Estimated by a model fitted to DFT

1. MgO (Fm-3m), In on Mg's site next to a vacancy of Mg: estimated HSE06 (remark: shallow levels aren't counted) position of the +1/0 level above the VBM 0.39 eV
2. beta-Ga2O3 (C2/m), Ca_Ga substitutional defect directly beside Mg substituting for Ga: surrogate HSE06 (remark: shallow levels aren't counted) +1/0 charge-state transition energy above the VBM 0.62 eV
3. 2H-AlN, Ca on Al's site next to interstitial Mn: surrogate HSE06 (remark: shallow levels aren't counted) (0/-1) level measured from the valence band maximum 3.87 eV
4. silicon-I, Pt at a substitutional site adjacent to vanadium at a substitutional site: ML-estimated HSE (remark: shallow levels aren't counted) acceptor ionization energy (0/-) 0.78 eV